ML estimates for real and hypothetical materials (not first-principles results)

With ML-DFT-HSE06, we obtain for NdAlO3 in Pnma an electronic part of the relative permittivity (εel) of 4.0.

Calculations on Ca5P3F in I4/mcm with ML-DFT-HSE06 yield an electronic part of the relative permittivity (εel) of 6.9.